Estimated by a model fitted to DFT

Calculations on Pm-3m RuAl(110) on I4/mcm Ta2Ni(211) with ML-r2SCAN+rVV10 yield a work of interfacial separation of 5.2 J m-2.

With ML-r2SCAN+rVV10, we obtain for tetragonal SnO(001) covered by rhombohedral NaYS₂(101̄4) a work of interfacial separation of 0.5 J m-2.

With ML-r2SCAN+rVV10, we obtain for cubic NiAl(110) covered by monoclinic TiO(201) a work of interfacial separation of 2.3 J m-2.

Calculations on Cmcm VB(001) on Cmcm NiB(110) with ML-r2SCAN+rVV10 yield a work of interfacial separation of 6.2 J m-2.